ML-r²SCAN+rVV10 predicts that amorphous Nb97Ti3 oxide (remark: a learned potential made the glass) has an elastic modulus (E) of 65 GPa.

ML-r²SCAN+rVV10 predicts that non-crystalline 53.8La₂O₃·46.2TiO₂ (remark: a learned potential made the glass) has an elastic modulus (E) of 87 GPa.